To the reader: each result here is what a machine-learned model estimates the named functional would give, not a calculation or measurement. Some random noise has been added.

Note on Au(001)/HfO2(-111) (baddeleyite structure) with 0.60 ML of carbon between film and substrate (remark: not checked against measurements): work of separation after relaxation with ML-DFT-r2SCAN is 0.27 J m-2.
What does ML-DFT-r2SCAN give for the separation energy per unit area (after relaxation, impurity kept on the side that minimizes the energy) of Pt(001)/Y2Si2O7(110) (thortveitite type) with titanium at 2/3 monolayer coverage between film and substrate (remark: not checked against measurements)? 1.3 J m-2.
The entry for an overlayer of Sn(100) on Al2O3(100) (β-gallia structure) with sulfur at 2/3 monolayer coverage at the buried interface (remark: this method failed a lab check: a work of adhesion's change between two substrates) records the ML-r²SCAN+rVV10 work of separation after relaxation as 0.5 J m-2.
The ML-r²SCAN+rVV10 result for the interfacial work of separation (both surfaces relaxed, impurity retained by the one that binds it more strongly) of Sr(001) in contact with BaO-terminated BaZrO3(001) (cubic perovskite type) across an interface containing 0.62 ML of fluorine (remark: this method failed a lab check: a work of adhesion's change between two substrates) is 0.5 J m-2.
Going by ML-r²SCAN+rVV10, the film-substrate work of separation (including relaxation, with the impurity remaining on the surface where it is more stable) for TaSi2(0001) (C40 type) coated with Cu(111), with 0.15 ML of oxygen at the boundary (remark: this method has passed no lab check, and failed one on pairs that react) should be about 2.6 J m-2.
Turning to a film of Pt(001) on KCl(110) (rock salt type) with 5.8e14 atoms/cm² of carbon at the interface (remark: not checked against measurements), the ML-DFT-r2SCAN relaxed interfacial work of separation amounts to 0.2 J m-2.
System: the Sn(100)/Ta-terminated TaB2(0001) (aluminium diboride type) interface with 13.1 carbon atoms per square nanometre (remark: not checked against measurements); functional: ML-DFT-r2SCAN; relaxed work of separation: 0.8 J m-2.
The relaxed separation work (lower of the values for leaving the impurity on the film or on the substrate) that ML-r²SCAN+rVV10 assigns to the TiAl(101)/CaZrO3(001) (orthorhombic perovskite type) junction incorporating 8.7e14 fluorine atoms per square centimetre (remark: this method failed a lab check: a work of adhesion's change between two substrates) is about 1.6 J m-2.
Using ML-r²SCAN+rVV10, we find that the relaxed work of separation (cost per unit area of detaching the film, with the impurity on the more favourable face) for an overlayer of CuAu(101) on SiC(10-10) (4H structure) with hydrogen at 11.3 atoms per nm² at the buried interface (remark: this method failed its lab check) is about 0.5 J m-2.
Note that the ML-DFT-r2SCAN interfacial work of separation for Ag(001) in contact with Ta-terminated Ta2AlC(0001) (211 MAX type) across an interface containing sulfur at a dose of 6.1e14 cm^-2 (remark: not checked against measurements) is about 0.3 J m-2.
Using ML-DFT-r2SCAN, we find that the relaxed work of separation (impurity left on the energetically preferred surface) for the Au(001)-on-HfGeO4(001) (scheelite type) interface carrying titanium at an areal density of 7.7 nm^-2 (remark: not checked against measurements) is about 2.2 J m-2.
For the work of separation of VB(101) (CrB type) covered first with sulfur at 8.1 atoms per nm² and then with Mo(110) (remark: this method has passed no lab check, and failed one on pairs that react), ML-r²SCAN+rVV10 yields about 1.50 J m-2.
For the relaxed adhesion energy (work per area to split the interface, minimized over which surface keeps the impurity) for a film of W(110) on TaN(001) (rock salt structure) with sulfur impurities at 4.2e14 cm⁻² at the interface (remark: this method has passed no lab check, and failed one on pairs that react), the ML-r²SCAN+rVV10 value is 2.0 J m-2.
Next is Cu(111) on RuO2(110) (rutile type) with carbon at an areal density of 7.7 nm^-2 trapped beneath the film (remark: not checked against measurements), where ML-DFT-r2SCAN puts the work of separation after relaxation at 1.6 J m-2.
Turning to Ru(0001) on PbO(001) (litharge type) with sulfur at an areal density of 10.5 nm^-2 between them (remark: not checked against measurements), the ML-DFT-r2SCAN work of adhesion (energy per area to part the interface into relaxed surfaces, leaving the impurity where the energy is lower) amounts to 0.1 J m-2.
